Surrogate-model predictions

[estimated r2SCAN] polar orthorhombic hafnium dioxide [No. 29], interstitial N diffusion, 1+ charge state: migration barrier = 1.43 eV
[ML-estimated HSE06] 4H-SiC [P63mc], Cl on C's site next to Ti on Si's site (remark: shallow levels aren't counted): ε(3+/2+) − Ev = 1.33 eV